Q: What does ML-r2SCAN with hybrid band edges give for amorphous Al0.9Nd0.1O1.5 on GaN (remark: a learned potential made the glass; this method failed a lab check; 4f levels left out)?
A: The electron barrier is 2.48 eV.

Q: What does ML-r2SCAN with hybrid band edges give for a-Al$_{0.6}$Ge$_{0.4}$O$_{1.7}$/single-layer WS$_{2}$ (remark: a learned potential made the glass; this method failed a lab check)?
A: The electron barrier is 0.85 eV.

Q: What does ML-r2SCAN with hybrid band edges give for a-Sn$_{0.8}$Ga$_{0.2}$O$_{1.9}$/SiGe (remark: a learned potential made the glass; this method failed a lab check)?
A: The electron barrier is -1.15 eV.

Task: estimate the ML-r2SCAN with hybrid band edges result for a-MgO$_{0.61}$N$_{0.26}$/single-layer MoSe$_{2}$ (remark: a learned potential made the glass; this method failed a lab check).
Answer: electron barrier 1.65 eV

Q: What does ML-r2SCAN with hybrid band edges give for a-Hf$_{0.6}$Ta$_{0.4}$O$_{2.2}$/Si (remark: a learned potential made the glass; this method failed a lab check)?
A: The electron barrier is 1.02 eV.

Task: estimate the ML-r2SCAN with hybrid band edges result for a-P$_{0.9}$Y$_{0.1}$O$_{2.4}$/4H-SiC (remark: a learned potential made the glass; this method failed a lab check).
Answer: electron barrier 4.63 eV

Q: What does ML-r2SCAN with hybrid band edges give for a-Hf$_{0.9}$Si$_{0.1}$O$_{2}$/4H-SiC (remark: a learned potential made the glass; this method failed a lab check)?
A: The electron barrier is 1.08 eV.

Q: What does ML-r2SCAN with hybrid band edges give for a-Ba$_{2}$Sc$_{2}$O$_{5}$/GaAs (remark: a learned potential made the glass; this method failed a lab check)?
A: The electron barrier is 1.72 eV.

Q: What does ML-r2SCAN with hybrid band edges give for a-Y$_{0.6}$Zn$_{0.4}$O$_{1.3}$/single-layer MoS$_{2}$ (remark: a learned potential made the glass; this method failed a lab check)?
A: The electron barrier is 2.52 eV.

Q: What does ML-r2SCAN with hybrid band edges give for a-GeO/GaN (remark: a learned potential made the glass; this method failed a lab check)?
A: The electron barrier is 1.29 eV.

Task: estimate the ML-r2SCAN with hybrid band edges result for a-Al$_{0.8}$Tm$_{0.2}$O$_{0.91}$N$_{0.39}$/InSb (remark: a learned potential made the glass; this method failed a lab check; 4f levels left out).
Answer: electron barrier 2.93 eV

Q: What does ML-r2SCAN with hybrid band edges give for amorphous Mg0.7Al0.3O1.15 on In2AsP (remark: a learned potential made the glass; this method failed a lab check)?
A: The electron barrier is 2.69 eV.

Task: estimate the ML-r2SCAN with hybrid band edges result for a-Al$_{0.9}$Sm$_{0.1}$O$_{1.5}$/GaN (remark: a learned potential made the glass; this method failed a lab check; 4f levels left out).
Answer: electron barrier 2.45 eV

Q: What does ML-r2SCAN with hybrid band edges give for a-La$_{0.9}$Zn$_{0.1}$O$_{1.45}$/Ga$_{2}$AsSb (remark: a learned potential made the glass; this method failed a lab check)?
A: The electron barrier is 2.40 eV.

Task: estimate the ML-r2SCAN with hybrid band edges result for a-Al$_{0.9}$Si$_{0.1}$N$_{1.03}$/single-layer MoS$_{2}$ (remark: a learned potential made the glass; this method failed a lab check).
Answer: electron barrier 1.41 eV

Q: What does ML-r2SCAN with hybrid band edges give for a-Ca$_{2}$Sc$_{2}$Al$_{5}$/GaN (remark: a learned potential made the glass; this method failed a lab check)?
A: The electron barrier is 0.87 eV.

Task: estimate the ML-r2SCAN with hybrid band edges result for amorphous LuScO3 on 4H-SiC (remark: a learned potential made the glass; this method failed a lab check).
Answer: electron barrier 0.36 eV

Q: What does ML-r2SCAN with hybrid band edges give for a-Si$_{0.6}$Pr$_{0.4}$O$_{1.8}$/SiGe (remark: a learned potential made the glass; this method failed a lab check; 4f levels left out)?
A: The electron barrier is 2.87 eV.

Task: estimate the ML-r2SCAN with hybrid band edges result for a-ScTaO$_{4}$/Ge (remark: a learned potential made the glass; this method failed a lab check).
Answer: electron barrier 2.15 eV

Task: estimate the ML-r2SCAN with hybrid band edges result for a-Ti$_{2}$Ta$_{2}$O$_{9}$/4H-SiC (remark: a learned potential made the glass; this method failed a lab check).
Answer: electron barrier -0.03 eV

Task: estimate the ML-r2SCAN with hybrid band edges result for a-AlTaO$_{4}$/single-layer MoSe$_{2}$ (remark: a learned potential made the glass; this method failed a lab check).
Answer: electron barrier 1.14 eV

Task: estimate the ML-r2SCAN with hybrid band edges result for a-Ca$_{0.8}$Mg$_{0.2}$O$_{1.2}$Er$_{0.13}$/GaN (remark: a learned potential made the glass; this method failed a lab check; 4f levels left out).
Answer: electron barrier 1.08 eV

Task: estimate the ML-r2SCAN with hybrid band edges result for amorphous Ca2Ga2O5 on GaN (remark: a learned potential made the glass; this method failed a lab check).
Answer: electron barrier 0.88 eV

Q: What does ML-r2SCAN with hybrid band edges give for a-Si$_{0.8}$Ti$_{0.2}$O$_{2}$/GaN (remark: a learned potential made the glass; this method failed a lab check)?
A: The electron barrier is 2.43 eV.

Task: estimate the ML-r2SCAN with hybrid band edges result for amorphous Al0.8La0.2O1.09N0.27 on SiGe3 (remark: a learned potential made the glass; this method failed a lab check).
Answer: electron barrier 2.22 eV

Task: estimate the ML-r2SCAN with hybrid band edges result for a-Ti$_{0.6}$Y$_{0.4}$O$_{1.8}$/SiGe (remark: a learned potential made the glass; this method failed a lab check).
Answer: electron barrier 1.01 eV

Task: estimate the ML-r2SCAN with hybrid band edges result for a-Nd$_{0.9}$Nb$_{0.1}$O$_{1.6}$/GaN (remark: a learned potential made the glass; this method failed a lab check; 4f levels left out).
Answer: electron barrier 1.48 eV

Q: What does ML-r2SCAN with hybrid band edges give for a-Sn$_{0.8}$Sr$_{0.2}$O$_{1.8}$/4H-SiC (remark: a learned potential made the glass; this method failed a lab check)?
A: The electron barrier is -1.75 eV.

Task: estimate the ML-r2SCAN with hybrid band edges result for a-N$_{0.9}$Si$_{0.1}$O$_{2.45}$/GaN (remark: a learned potential made the glass; this method failed a lab check).
Answer: electron barrier 2.72 eV

Q: What does ML-r2SCAN with hybrid band edges give for a-Hf$_{0.8}$Ho$_{0.2}$O$_{1.63}$N$_{0.18}$/SiGe$_{3}$ (remark: a learned potential made the glass; this method failed a lab check; 4f levels left out)?
A: The electron barrier is 2.15 eV.

Q: What does ML-r2SCAN with hybrid band edges give for a-Ti$_{0.6}$Tb$_{0.4}$O$_{1.8}$/GaN (remark: a learned potential made the glass; this method failed a lab check; 4f levels left out)?
A: The electron barrier is 0.96 eV.

Q: What does ML-r2SCAN with hybrid band edges give for a-Sn$_{0.6}$Nb$_{0.4}$O$_{2.2}$/GaN (remark: a learned potential made the glass; this method failed a lab check)?
A: The electron barrier is 0.00 eV.